# A fitted model's guesses for real and hypothetical materials

With ML-r²SCAN+rVV10, we obtain for Ni2H2Cs2N8O5 (Pnna) a predicted E_gap of 1.83 eV.